Learned estimates of DFT results for known or invented materials (not calculations):

Calculations on Sr(111) on PbO(001) (litharge structure) with ML-r2SCAN+rVV10 (remark: this method failed a lab check) yield an interfacial cleavage energy of 0.40 J m⁻².

With ML-r2SCAN+rVV10, we obtain for Cu(111) on top of NbC(001) (remark: this method failed a lab check) an interfacial cleavage energy of 2.38 J m⁻².

Calculations on CuZn(110) on top of Ti5Si3(10−10) with ML-r2SCAN+rVV10 (remark: this method failed a lab check) yield an interfacial cleavage energy of 3.14 J m⁻².

With ML-r2SCAN+rVV10, we obtain for Bi(0001) on top of NbB(010) (remark: this method failed a lab check) an interfacial cleavage energy of 2.10 J m⁻².

Calculations on Pd(111) on top of NaCl(110) with ML-r2SCAN+rVV10 (remark: this method failed a lab check) yield an interfacial cleavage energy of 0.70 J m⁻².

Calculations on K(110) on top of BaWO4(101) with ML-r2SCAN+rVV10 (remark: this method failed a lab check) yield an interfacial cleavage energy of 0.34 J m⁻².

Calculations on NiAl(110) on RuO2(101) (rutile structure) with ML-r2SCAN+rVV10 (remark: this method failed a lab check) yield an interfacial cleavage energy of 2.74 J m⁻².

With ML-r2SCAN+rVV10, we obtain for Os(0001) on top of MgTiO3(0001) (remark: this method failed a lab check) an interfacial cleavage energy of 0.85 J m⁻².

With ML-r2SCAN+rVV10, we obtain for Pt(111) on TaN-ended Ta2N(−12−11) (ε-Fe2N structure) (remark: this method failed a lab check) an interfacial cleavage energy of 5.07 J m⁻².

With ML-r2SCAN+rVV10, we obtain for Pd(111) on top of Si-ended Ti3SiC2(0001) (remark: this method failed a lab check) an interfacial cleavage energy of 4.52 J m⁻².

With ML-r2SCAN+rVV10, we obtain for Cu(111) on MoC(10−10) (tungsten carbide structure) (remark: this method failed a lab check) an interfacial cleavage energy of 3.69 J m⁻².

With ML-r2SCAN+rVV10, we obtain for Nb(110) on top of Ta2O5(110) (remark: this method failed a lab check) an interfacial cleavage energy of 1.96 J m⁻².